Properties predicted by machine learning for possibly hypothetical materials

[ML-r2SCAN+U+rVV10] MoTl2Br6 (No. 148): shear modulus G = 8 GPa
[ML-DFT (r2SCAN)] Ca2LuO3F (P4/nmm): shear modulus G = 54 GPa
[ML-DFT (r2SCAN)] GaAuPtNi (No. 47): shear modulus G = 69 GPa
[ML-DFT (r2SCAN)] CaY3Fe6B8Ir4 (No. 156): shear modulus G = 83 GPa